Surrogate-model predictions

According to ML-estimated HSE, the F–La complex (F_i–La_Hf) in m-HfO2 has a pairing energy ((La_Hf-F_i)[+1] formed from La_Hf[0] + F_i[+1], > 0 is attractive) of 1.68 eV.